Surrogate-model predictions for materials that may not exist

[an ML model of a learned potential] a-Y0.36Ti0.34Si0.3O1.129N0.461: density = 4.26 g/cm³
[an ML model of a learned potential] a-Ga7As16Te77: density = 5.57 g/cm³
[an ML model of a learned potential] amorphous As27Si14Se32S27: density = 3.16 g/cm³
[an ML model of a learned potential] amorphous Al51Si30Sc19 oxide: density = 2.83 g/cm³
[an ML model of a learned potential] amorphous Al51As31Sr18 oxide: density = 3.46 g/cm³
[an ML model of a learned potential] a-Si26Te61S13: density = 4.08 g/cm³
[an ML model of a learned potential] amorphous 35.2Al2O3–28.7La2O3–21.3SiO2–14.8SrO (mol%): density = 4.35 g/cm³
[an ML model of a learned potential] amorphous 41TiO2–33SiO2–26BaO (mol%): density = 3.88 g/cm³
[an ML model of a learned potential] a-Al0.52Si0.25Ta0.23O1.565N0.193: density = 4.11 g/cm³
[an ML model of a learned potential] a-Ge14As4S58Se24: density = 2.80 g/cm³
[an ML model of a learned potential] amorphous 64.1MgO–25.4SiO2–6.1Al2O3–4.4Ta2O5 (mol%): density = 3.46 g/cm³
[an ML model of a learned potential] amorphous 37Al2O3–28.8MgO–26SiO2–8.2TiO2 (mol%): density = 2.78 g/cm³
[an ML model of a learned potential] a-Ge48Ga5S18Te29: density = 4.78 g/cm³
[an ML model of a learned potential] amorphous Si60Al30La10 oxide: density = 2.79 g/cm³
[an ML model of a learned potential] a-Al33Ga21S46: density = 2.93 g/cm³
[an ML model of a learned potential] amorphous 69.3TeO2–24.8Ta2O5–5.9Y2O3 (mol%): density = 5.47 g/cm³